Surrogate-model predictions

monoclinic HfO2, interstitial Li beside a Cu_i interstitial
functional: ML-estimated HSE06
remark: shallow levels aren't counted
transition level above valence band (0/-2): 5.6 eV